# Surrogate-model predictions for known or invented materials

When the cubic TiIr<sub>3</sub>(100)/cubic BaO(100) interface is calculated with ML-r²SCAN+rVV10 (remark: this method failed a lab check), the work of separation is 1.65 J m-2.
We ran ML-r²SCAN+rVV10 on P42/nmc ZrO2(101) on F-43m SiC(110) (remark: this method failed a lab check) and found that its work of separation is 2.59 J m-2.
When the hexagonal Nb<sub>4</sub>AlC<sub>3</sub>(0001)/rhombohedral CdCN<sub>2</sub>(01-12) interface, coincidence cell 2 is calculated with ML-r²SCAN+rVV10 (remark: this method failed a lab check), the work of separation is 2.37 J m-2.
We ran ML-r²SCAN+rVV10 on Fm-3m Al(110) on Pm-3n Nb3Ge(110) (remark: this method failed a lab check) and found that its work of separation is 4.23 J m-2.
When the pyrochlore La<sub>2</sub>Zr<sub>2</sub>O<sub>7</sub>(110)/cubic GaAs(111)B interface is calculated with ML-r²SCAN+rVV10 (remark: this method failed a lab check), the work of separation is 0.88 J m-2.
We ran ML-r²SCAN+rVV10 on the cubic RuS<sub>2</sub>(100)/cubic GaP(110) interface (remark: this method failed a lab check) and found that its work of separation is 1.22 J m-2.
When the cubic HoTe(100)/tetragonal BaSrTi<sub>2</sub>O<sub>6</sub>(110) [perovskite (100)] interface is calculated with ML-r²SCAN+rVV10 (remark: this method failed a lab check), the work of separation is 1.60 J m-2.
We ran ML-r²SCAN+rVV10 on the InSe(0001) [P-6m2]/cubic GeTe(111) interface (remark: this method failed a lab check) and found that its work of separation is 0.27 J m-2.
We ran ML-r²SCAN+rVV10 on P4/nmm LaSF(001) on I-42d CuInS2(110) (remark: this method failed a lab check) and found that its work of separation is 0.69 J m-2.
When the trigonal CaCd<sub>2</sub>As<sub>2</sub>(0001)/tetragonal La<sub>2</sub>O<sub>2</sub>Te(101) interface is calculated with ML-r²SCAN+rVV10 (remark: this method failed a lab check), the work of separation is 0.85 J m-2.
We ran ML-r²SCAN+rVV10 on the tetragonal ZrH<sub>2</sub>(101)/hexagonal WSe<sub>2</sub>(0001) interface, coincidence cell 2 (remark: this method failed a lab check) and found that its work of separation is 0.51 J m-2.
When I4/mmm TiAl3(001) on R-3m CuAlO2(01-12) is calculated with ML-r²SCAN+rVV10 (remark: this method failed a lab check), the work of separation is 1.69 J m-2.
We ran ML-r²SCAN+rVV10 on the trigonal CaMg<sub>2</sub>Bi<sub>2</sub>(0001)/antiperovskite Na<sub>3</sub>OCl(100) interface, coincidence cell 3 (remark: this method failed a lab check) and found that its work of separation is 1.19 J m-2.
We ran ML-r²SCAN+rVV10 on Pm-3m LiTl(111) on Fm-3m Ag(111) (remark: this method failed a lab check) and found that its work of separation is 1.54 J m-2.
When Cmcm Al2TiO5(010) on P42/mnm TiO2(101) is calculated with ML-r²SCAN+rVV10 (remark: this method failed a lab check), the work of separation is 1.57 J m-2.
When Fm-3m Pt(100) on P4/mmm FePt(100) is calculated with ML-r²SCAN+rVV10 (remark: this method failed a lab check), the work of separation is 5.11 J m-2.